Estimated by a model fitted to DFT

[surrogate r²SCAN+rVV10] Pm-3m MgAg (110) on P63/mmc BN (0001) (remark: this method failed a lab check: work of separation): separation work = 0.33 J m⁻²
[surrogate r²SCAN+rVV10] Cmcm TiSi2 (010) on I4/mcm Ta5Ge3 (110): separation work = 4.12 J m⁻²
[surrogate r²SCAN+rVV10] P6422 TaSi2 (10-11) on I4/mcm Ta2B (101): separation work = 4.57 J m⁻²
[surrogate r²SCAN+rVV10] Fm-3m ThGe (100) on Pmmn RuB2 (001): separation work = 2.91 J m⁻²
[surrogate r²SCAN+rVV10] I4/mcm Hf2Si (101) on I41/a CaZnF4 (001) (remark: this method failed a lab check: work of separation): separation work = 1.65 J m⁻²
[surrogate r²SCAN+rVV10] Pm-3m Ni3Si (100) on R-3m Bi (01-15): separation work = 2.27 J m⁻²
[surrogate r²SCAN+rVV10] Cmcm ZrSi2 (010) on P63/mmc Ti2AlN (0001): separation work = 5.34 J m⁻²
[surrogate r²SCAN+rVV10] Cmcm NiB(010) on I4/mmm Y2BiO2(103): separation work = 1.6 J m⁻²
[surrogate r²SCAN+rVV10] Pm-3n W(100) on P42/nmc HgI2(001) (remark: this method failed a lab check: work of separation): separation work = 1.57 J m⁻²
[surrogate r²SCAN+rVV10] P-3m1 Sc2C (0001) on P63/mmc MoS2 (0001) (remark: this method failed a lab check: work of separation): separation work = 2.85 J m⁻²
[surrogate r²SCAN+rVV10] Fddd TiSi2(010) on P63/mmc MoS2(0001) (remark: this method failed a lab check: work of separation): separation work = 0.5 J m⁻²
[surrogate r²SCAN+rVV10] Pmc21 ScAlN2 (010) [wurtzite (10-10)] on Pm-3m Ca3SnO (110): separation work = 1.44 J m⁻²
[surrogate r²SCAN+rVV10] P4/nmm LaOCl (001) on Pnma CaZrO3 (010): separation work = 0.67 J m⁻²
[surrogate r²SCAN+rVV10] P42/mnm TiO2 (101) on P212121 BaSiO3 (001): separation work = 1.14 J m⁻²
[surrogate r²SCAN+rVV10] I-43d Cu15Si4 (110) on R-3m Bi (01-12): separation work = 1.63 J m⁻²
[surrogate r²SCAN+rVV10] Pna21 MgSiN2(010) on R-3c RhF3(01-12): separation work = 2.71 J m⁻²
[surrogate r²SCAN+rVV10] R-3m Bi(01-12) on Fm-3m TbAs(100): separation work = 0.65 J m⁻²
[surrogate r²SCAN+rVV10] C40-structured TaSi2 (10−11)/W (110) interface (remark: this method has passed no lab check, and failed one on pairs that react): ideal work of separation (W_sep) = 4.53 J m⁻²
[surrogate r²SCAN+rVV10] I41/a BaMoO4 (001) on P4mm BaTiO3 (110): separation work = 0.92 J m⁻²
[surrogate r²SCAN+rVV10] C2/m NbAs2 (001) on Pbcn Mo2C (010): separation work = 4.05 J m⁻²
[surrogate r²SCAN+rVV10] Pa-3 MgSe2 (100) on Pm-3m BaZrO3 (100): separation work = 0.67 J m⁻²
[surrogate r²SCAN+rVV10] Pnma TiB(001) on Imm2 Cu2GeTe3(010): separation work = 2.57 J m⁻²
[surrogate r²SCAN+rVV10] Fd-3m LaRu2 (111) on P63/mmc Co (0001): separation work = 2.96 J m⁻²
[surrogate r²SCAN+rVV10] Im-3m Cr (111) on Pm-3n Nb3Pt (111): separation work = 4.43 J m⁻²